{"formula": "Sm2VNi4", "sg": "P6/mmm", "xc": "ML-DFT-r2SCAN", "G-modulus [GPa]": 44.5}
{"formula": "Be solute in Ni at 700 K", "xc": "ML-DFT-r2SCAN", "Gibbs energy of GB segregation [eV]": -0.38}
{"formula": "hexagonal Nb4AlC3(0001)/tetragonal AgInS2(101) junction, fit 4", "xc": "ML-r2SCAN+rVV10", "remark": "this method failed a lab check", "interfacial work of separation [J m-2]": 2.86}
{"formula": "La3Ga4NiGe6Bi", "sg": "Cmm2", "xc": "ML-r2SCAN, from the Fermi surface", "average plasma frequency [eV]": 3.49}